Machine-learning estimates, not calculations

Compound  Functional  Remark  W$_{sep}$ [J m⁻²]
Fm$\bar{3}$m CaO(100) with an I4/mmm Ba$_2$HfS$_4$(001) overlayer  ML-predicted r2SCAN+rVV10  -  0.48
C2/c Ba$_2$ZnO$_3$(001) with a P$\bar{3}$m1 SiTe$_2$(0001) overlayer  ML-predicted r2SCAN+rVV10  this method failed a lab check: work of separation  0.44
P6$_3$/m Nb$_3$Te$_4$(10$\bar{1}$0) with a Pm$\bar{3}$n Nb$_3$Pt(100) overlayer  ML-predicted r2SCAN+rVV10  -  2.33
P6222 TaGe2(10-10) on P63/mmc ZrNi3(10-11)  ML-predicted r2SCAN+rVV10  -  4.09
P-6m2 MoC(10-10) on Pm-3m Pd3Sn(111)  ML-predicted r2SCAN+rVV10  -  3.18
R$\bar{3}$m Ca$_2$AsI(10$\bar{1}$4) with a F$\bar{4}$3m TiCoSb(110) overlayer  ML-predicted r2SCAN+rVV10  -  0.95
Pm-3m Ba3SnO(111) on P-6m2 ZrTe(11-20)  ML-predicted r2SCAN+rVV10  -  1.77
P63/mmc Ru2B3(10-12) on Pm-3m MgPd(100)  ML-predicted r2SCAN+rVV10  -  3.31
P6/mmm NdGa2(0001) on P63/mmc Tb(10-10)  ML-predicted r2SCAN+rVV10  -  2.83
Pnna GeAsSe(001) with a Fm$\bar{3}$m ScS(100) overlayer  ML-predicted r2SCAN+rVV10  this method failed a lab check: work of separation  0.79
Fm$\bar{3}$m Co$_2$MnSi(110) with a P4/mmm CuAu(101) overlayer  ML-predicted r2SCAN+rVV10  -  3.02
Pm$\bar{3}$n V$_3$Si(100) with a Pm$\bar{3}$m Sr$_3$SnO(100) overlayer  ML-predicted r2SCAN+rVV10  -  1.89